tetragonal Ba2YMg4Al3O10 (space group I41/amd), (100) surface plane by ML-r2SCAN+U -> ionization potential 3.03 eV
amorphous Si66Ti19Sr15 oxynitride with 6% N by an ML model of a learned potential -> density 2.87 g/cm³
C16H12Br2N4O2 (space group P-1), O vacancy by ML-HSE06 (remark: further charges may be stable) -> transition level above valence band (+1/0) 0.38 eV
monoclinic C8H5F (space group P21) by ML-r2SCAN+rVV10 -> predicted band gap 2.92 eV
NpGa3 (space group Pm-3m) by ML-r2SCAN -> predicted band gap 0.00 eV
Fe3Ti on amorphous HfSiO4 by ML-r2SCAN (remark: a learned potential made the glass; this method failed a lab check) -> effective work function 4.14 eV
orthorhombic W2Pd3Pt (space group Pmm2) by ML-r2SCAN -> energy of formation -0.13 eV per atom
Sc2AlSi2 (space group P4/mbm) by ML-r2SCAN -> plasma frequency 3.41 eV
Cu(001) coating on Pd2Si(0001) by ML-r2SCAN+rVV10 (remark: this method failed a lab check) -> work of separation 2.96 J/m²
tetragonal AcAl3Te6 (space group P4/ncc), (001) surface plane, from the bulk band edges by ML-r2SCAN+rVV10 -> ionization potential 4.80 eV
cubic Sc4As3 (space group I-43d) by ML-r2SCAN, quasi-harmonic to first order -> mean linear thermal expansion at 300 K by r2SCAN 12.9 10⁻⁶/K
orthorhombic NaHgZn2BiTe5 (space group P212121) by ML-r2SCAN+rVV10 -> energy of formation -0.44 eV per atom
trigonal Mg2Ti4O9 (space group P-3c1), (0001) surface plane by ML-r2SCAN -> surface energy 1.31 J/m²
orthorhombic Ti2V5W5Co6 (space group Amm2) by ML-r2SCAN -> predicted band gap 0.00 eV
Sr2GaRhO8 (space group C2/c) by ML-r2SCAN -> mean electron mass 7.8 electron masses
Al0.125Ga0.875As0.25P0.75/AlP0.75Sb0.25 on In0.232Ga0.768As(001) by ML-HSE06+SOC (remark: this method failed a lab check) -> electron barrier from the first layer into the second -0.17 eV
crystalline Mo3AlC4 on amorphous ZrO2 with 4.5 O/nm² between them by ML-r2SCAN (remark: a learned potential made the glass) -> unrelaxed work of separation 3.47 J/m²
Ti11W5O15 (space group P4mm), neutral O vacancy, O-rich by ML-PBEsol -> defect formation energy 4.55 eV
YbFe4Sb12 (space group Im-3), (211) surface by ML-PBEsol -> surface energy 1.00 J/m²
S-Sb-Se-Al glass (29 at.% Sb, 7 at.% Se and 5 at.% Al, balance S) by ML-r2SCAN (remark: a learned potential made the glass) -> static dielectric constant 18.0
tetragonal NaGaTe2 (space group I4/mcm) by ML-HSE06 -> electronic permittivity 7.95
monoclinic Ba8MnZn3Se3S9 (space group P2/m) by ML-r2SCAN+rVV10 -> shear modulus 26.4 GPa
amorphous C69Ca31 oxide by ML-r2SCAN+rVV10 (remark: a learned potential made the glass) -> Young's modulus 53 GPa
PdCu on H-terminated diamond(001) by ML-r2SCAN -> interface energy 1.60 J/m²
SrAg4Ge2 (space group Cmmm), (041) surface by ML-r2SCAN -> work function 3.72 eV
trigonal BaZnSi3O8 (space group P-3c1) by ML-r2SCAN -> mean electron mass 0.47 electron masses
monoclinic Pb25MoO53 (space group C2) by ML-r2SCAN+U -> predicted band gap 0.33 eV
tetragonal PdHg2 (space group P4/mmm) by ML-r2SCAN -> energy of formation -0.16 eV per atom
monoclinic K4AmF10 (space group C2/m) by ML-r2SCAN -> mean electron mass 27.2 electron masses
tetragonal K4WO5 (space group I4), (210) surface plane by ML-r2SCAN -> surface energy 0.36 J/m²
Al11Si11.4Y8Ta7.6O45.9N16.1 glass by an ML model of a learned potential -> density 4.69 g/cm³
NaTa0.25Nb0.75O3/SrTi0.75Ge0.25O3 on BaTiO3(001) by an ML model of a dielectric-dependent hybrid+SOC (remark: this method failed a lab check) -> hole barrier from the first layer into the second -0.14 eV